Properties predicted by machine learning for materials that may not exist (not simulated directly).

ML-r2SCAN+rVV10 predicts that Mo(110) on RuO2(100) (rutile structure) (remark: this method failed a lab check) has a work of separation of 4.48 J/m².

ML-r2SCAN+rVV10 with HSE06 band edges predicts that rhombohedral KLaS2(10-14)/rhombohedral GeTe(11-20) has a valence offset (film less substrate) of -1.80 eV.

ML-r2SCAN predicts that orthorhombic VCoNi6 (No. 38) has a plasma frequency of 3.12 eV.

ML-HSE06 gives triclinic CuVMoTeO8 (No. 2) an estimated band gap of 2.09 eV.

ML-r2SCAN and r2SCAN+rVV10 gives triclinic KLa2Hg2RhI5Cl9 (No. 1) an electronic permittivity of 3.96.

an ML model of a dielectric-dependent hybrid + SOC predicts that the BiYO3/BaZrO3 interface, (001) orientation, at the in-plane lattice constant of BiYO3 (remark: this method failed a lab check) has a hole barrier from the first layer into the second of 1.13 eV.

ML-r2SCAN predicts that tetragonal Y5Ga3 (No. 140) has an estimated band gap of 0.00 eV.

ML-r2SCAN predicts that tetragonal CsZr6Te2 (No. 139) has a plasma frequency of 2.73 eV.

ML-r2SCAN+rVV10 gives cubic ordered CsCa0.5Sr0.5Br3 (No. 225) an energy of formation of -2.27 eV per atom.

ML-r2SCAN predicts that monoclinic ScGa3O6 (No. 11) has a mean electron mass of 0.36 electron masses.

ML-r2SCAN+rVV10 predicts that monolayer ZrS3 contacted by TaN(100) has a unrelaxed work of separation of 3.92 J/m².

ML-DD-RSH-CAM predicts that tantalum-site tungsten in orthorhombic K7Ta7SiSe23 (No. 62) (remark: further charges may be stable) has a transition level above valence band (+1/0) of 1.07 eV.